# Properties predicted by machine learning for possibly hypothetical materials

We ran ML-r2SCAN on V4Mg2O9 in C2/c, No. 15 (remark: without LO-TO splitting) and found that its top zone-centre optical mode is 712 1/cm.
We ran ML-r2SCAN on Nd3RuO7 in C2221 and found that its electron effective mass m* is 1.7 m0.